Estimated by a model fitted to DFT

Calculations on an Ag(110)/hexagonal MoS2(0001) junction with estimated r2SCAN+rVV10 (remark: this method failed a lab check: work of separation) yield an interfacial work of separation of 0.84 J/m2.
With estimated r2SCAN+rVV10, we obtain for an InNbO4(010)/CaNb2O6(010) junction an interfacial work of separation of 2.17 J/m2.